Estimates for ideal, clean interfaces

tetragonal MgGeP2(100) covered by cubic PrB6(111)
functional: estimated r2SCAN+rVV10
remark: this method failed a lab check: work of separation
work of separation W_sep: 1.1 J/m2

trigonal Ti3O(10-10) covered by tetragonal Hf2Ge(112)
functional: estimated r2SCAN+rVV10
work of separation W_sep: 3.7 J/m2

monoclinic Sc2Si2O7(010) covered by cubic ThP(100)
functional: estimated r2SCAN+rVV10
remark: this method failed a lab check: work of separation
work of separation W_sep: 1.6 J/m2

P-4m2 CdZnTe2(100) [zincblende (110)] on P-4m2 InGaSb2(100) [zincblende (110)]
functional: estimated r2SCAN+rVV10
work of separation W_sep: 1 J/m2